ML estimates for materials that may not exist.

We ran ML-r2SCAN on tetragonal Sr$_{4}$Al$_{6}$CuSn$_{8}$Ge in P-4m2 and found that its R(450 nm) is 60 %.

We ran ML-r2SCAN on orthorhombic Ti$_{3}$Nb$_{6}$OsRh$_{12}$W$_{2}$ in Cmmm and found that its R(450 nm) is 59 %.

When orthorhombic ScRhIrIn in Pca2$_{1}$ is calculated with ML-r2SCAN, the R(450 nm) is 45 %.

We ran ML-r2SCAN on tetragonal Yb$_{7}$Co$_{4}$GaAu$_{12}$ in P4/m and found that its R(450 nm) is 54 %.

When monoclinic SrMgAlCu$_{2}$ in C2/c is calculated with ML-r2SCAN, the R(450 nm) is 58 %.

When rhombohedral Y$_{2}$TaIr$_{3}$ in R32 is calculated with ML-r2SCAN, the R(450 nm) is 49 %.

When tetragonal Zr$_{2}$MoSi$_{2}$ in P4/mbm is calculated with ML-r2SCAN, the R(450 nm) is 49 %.

We ran ML-r2SCAN on rhombohedral LaPt$_{4}$Au$_{2}$Al in R-3m and found that its R(450 nm) is 55 %.

We ran ML-r2SCAN on tetragonal Ni$_{6}$In$_{2}$SiN in P4/mmm and found that its R(450 nm) is 39 %.

We ran ML-r2SCAN on tetragonal RePt$_{7}$ in I4/mmm and found that its R(450 nm) is 69 %.

When tetragonal NiBi$_{6}$Au in P4/mmm is calculated with ML-r2SCAN, the R(450 nm) is 70 %.

We ran ML-r2SCAN+U on Li3Ni2PtO6 in C2/m and found that its R(450 nm) is 19 %.

We ran ML-r2SCAN on Tm2V3 in R-3m and found that its R(450 nm) is 56 %.

We ran ML-r2SCAN on orthorhombic ZrNbCN in Pnma and found that its R(450 nm) is 29 %.

We ran ML-r2SCAN on hexagonal Fe$_{4}$Ir$_{5}$Au in P6$_{3}$/mcm and found that its R(450 nm) is 64 %.

When orthorhombic YNi$_{4}$Pt in Cmmm is calculated with ML-r2SCAN, the R(450 nm) is 59 %.

When tetragonal Ta$_{5}$V$_{4}$Rh in P4/mmm is calculated with ML-r2SCAN, the R(450 nm) is 49 %.

When tetragonal CrMnPt$_{2}$ in P4/mmm is calculated with ML-r2SCAN, the R(450 nm) is 62 %.

We ran ML-r2SCAN on tetragonal CeTi$_{2}$AgPd in P4/mmm and found that its R(450 nm) is 49 %.

When tetragonal SrMo$_{2}$Ge$_{2}$C in P4/mmm is calculated with ML-r2SCAN, the R(450 nm) is 48 %.

We ran ML-r2SCAN on Ba3Rh8Cu in R3m and found that its R(450 nm) is 52 %.

When monoclinic Ca$_{3}$PdCr$_{3}$ in C2/m is calculated with ML-r2SCAN, the R(450 nm) is 46 %.

We ran ML-r2SCAN on tetragonal Ba$_{2}$Ca$_{2}$Mg in I4/mmm and found that its R(450 nm) is 46 %.

When orthorhombic Sr$_{2}$RhIrN$_{2}$ in Pmmm is calculated with ML-r2SCAN, the R(450 nm) is 40 %.

When BaInAl3 in I4mm is calculated with ML-r2SCAN, the R(450 nm) is 63 %.

We ran ML-r2SCAN on orthorhombic CdAgZr in Imma and found that its R(450 nm) is 55 %.

When MoFe4Co in F-43m is calculated with ML-r2SCAN, the R(450 nm) is 58 %.

We ran ML-r2SCAN on TiCrNi in P-62m and found that its R(450 nm) is 56 %.

We ran ML-r2SCAN on orthorhombic YPtZn$_{4}$ in Cmcm and found that its R(450 nm) is 54 %.

When triclinic Ca$_{4}$In$_{10}$Sn$_{2}$Pd$_{2}$Rh in P1 is calculated with ML-r2SCAN, the R(450 nm) is 61 %.

When rhombohedral Re$_{4}$AgAl$_{5}$ in R3m is calculated with ML-r2SCAN, the R(450 nm) is 47 %.

When NiPtCo4 in Fm-3m is calculated with ML-r2SCAN, the R(450 nm) is 62 %.